Output of a DFT surrogate for real and hypothetical materials.

Task: estimate the ML-r²SCAN+rVV10 result for a (103) slab of VCs3Te3S (space group Pnma, #62).
Answer: E_vac − E_VBM 4.07 eV

Q: What does ML-r2SCAN give for a (001) slab of sodium copper sulfide NaCu3S2 (space group C2/m, #12)?
A: The E_vac − E_VBM is 2.71 eV.